ML estimates:

[ML-DFT-r2SCAN] Sr₂PrAl₂Si₂Pt₆ [P2/m, No. 10]: average interband contribution to Im(ε) in the 800–2500 nm range = 37
[ML-DFT-r2SCAN] TaAuAl [I4mm]: cohesive energy = 5.2 eV per atom